The numbers that follow are not calculations or measurements: all are machine-learned estimates of what the specified method would give. Some random noise has been added.

In this work, the defect-pair binding energy (all species neutral, positive for attraction) for one Zn atom in an interstitial position immediately neighbouring the O interstitial in bulk 2H-WS2 at the surrogate HSE06 level is about 1.3 eV.
We consider the B adatom as a nearest neighbour of one Br atom in place of a host S atom in monolayer WS2, for which the surrogate HSE06 defect-pair binding energy (all species neutral, positive for attraction) is 3.3 eV.
Using surrogate HSE06, we find that the pairing energy (isolated neutral defects minus neutral pair, positive if bound) for the W-on-Si substitution next to a single Hf vacancy in hafnon, HfSiO4 is 5.22 eV.
Note that the surrogate HSE06 neutral-pair binding energy (positive when the pair is more stable than its separate neutral parts) for Al2O3 (R-3c) containing the F-on-O substitution and Cl at a site normally held by O as nearest neighbours is -0.3 eV.
Our surrogate HSE06 estimate of the binding energy (separated minus paired, all defects neutral) for zinc-blende AlAs containing Cd on the Al sublattice and H substituting for As as nearest neighbours is about 1.49 eV.
Applied to a single Sb atom replacing Mo and a single Li adatom in adjacent positions in the monolayer MoTe2 lattice, surrogate HSE06 gives the defect-pair binding energy (all species neutral, positive for attraction) as 1.6 eV.
At the surrogate HSE06 level, the neutral binding energy (referenced to the two isolated neutral defects, positive if pairing is favoured) for substitutional Au on the Mo site next to a vacant Se site in monolayer MoSe2 is 1.78 eV.
For β-Si3N4 containing the C_i defect and an extra Cr atom between lattice sites as nearest neighbours, the neutral-pair binding energy (positive when the pair is more stable than its separate neutral parts) expected from surrogate HSE06 is 5.2 eV.
With exchange and correlation described by surrogate HSE06, the pair dissociation energy (energy needed to split the neutral pair into isolated neutral defects) for a defect pair in GeO2 (P42/mnm) with an interstitial Co atom next to one Nb atom in an interstitial position is 0.6 eV.
For a system consisting of a defect pair in α-Al2O3 with one Sb atom in place of a host Al atom next to Li at a site normally held by Al, the surrogate HSE06 pair binding strength (energy by which the neutral pair lies below its separate neutral constituents) is 7.6 eV.
